AgIn5Se8 in P-42m, #111, Cu-for-In substitution (Cu_In), under the most favorable growth conditions for the defect by ML-r²SCAN+rVV10 with HSE06 band edges (remark: further charges may be stable) → ΔH_f (E_F = E_VBM + E_g/2) 0.79 eV
Np2Pb5Sn3 in Cmmm, #65, (010) face by ML-r²SCAN → E_vac − E_F 3.81 eV
Ag2CdSiSe2Te2 in C2, Ag migration by the vacancy mechanism, charge: 1, path: the easiest by ML-r²SCAN on a learned potential's paths → migration barrier E_m 0.43 eV
FeAuB in Cmcm, #63 by ML-r²SCAN → modulus of rigidity 60 GPa
SiS2 in P21/c, #14, Al-for-Si substitution (Al_Si) by ML-HSE (remark: further charges may be stable) → (0/-1) charge transition level above the VBM 0.76 eV
Zr3Cu4Si2 on SiGe(001) by ML-r²SCAN → interface energy 0.56 J/m2
amorphous Sc0.8Al0.2O1.29N0.14 on 4H-SiC by ML-r²SCAN with hybrid band edges (remark: a learned potential made the glass; this method failed a lab check) → conduction band offset (barrier for electrons) 0.63 eV
Y2Te3 in C2/c by ML-r²SCAN → hole effective mass 0.45 m0
La5Fe4I2Br2 in C2/m, #12 by ML-PBEsol with spin–orbit coupling → bulk resistivity at room temperature 192 μΩ cm
BaRaFe4O8 in P-31m, #162 by ML-r²SCAN+U → electron band mass 20.9 m0
K2Bi9As3Se12 in P1, #1 by ML-r²SCAN → average LTC at room temperature excluding isotope scattering, from r2SCAN Boltzmann transport calculations 0.46 W/(m·K)
CaPd2Ga9 in I41/amd, #141 by ML-r²SCAN → free-carrier plasma frequency 3.82 eV
Mg3ScZn6Co3Mo26 in P-6m2, #187, (10-10) face by an ML model of the study of adsorption in HSE06 (starting from r²SCAN's structures) → E_ads of H2O (HSE06) -0.85 eV
Lu2Mo4O15 in P21/c by ML-r²SCAN → high-frequency relative permittivity 3.50
amorphous Ge59Sb10Se13Te18 by ML-r²SCAN with HSE06's shift (remark: a learned potential made the glass; this method failed a lab check) → predicted Tauc optical gap 0.37 eV
Ta9AlGa2C12 in P3m1 by ML-r²SCAN → bulk modulus K 273 GPa
Cr2AuN in Cmcm, #63, (001) face by ML-r²SCAN → E_vac − E_F 4.39 eV
AgIrS2 in P2/c by ML-r²SCAN → predicted band gap E_g 0.87 eV
YGa7N8 in I23, #197 by ML-r²SCAN+rVV10 → enthalpy of formation -0.72 eV atom⁻¹
NaCa4B3N6 in Im-3m, (211) surface by ML-r²SCAN → surface energy σ 1.30 J/m2
La2Ti3O8I2 in Pbcn, #60 by ML-r²SCAN+rVV10 → bulk modulus K 66 GPa
amorphous Ag18Si27Se55 by ML-r²SCAN (remark: a learned potential made the glass) → low-frequency dielectric constant 11.1
ScHfCoRh in F-43m, (100) surface by ML-r²SCAN → E_vac − E_F 3.85 eV
Yb2CdGe2 in P4/mbm, (310) surface by ML-r²SCAN → E_vac − E_F 3.72 eV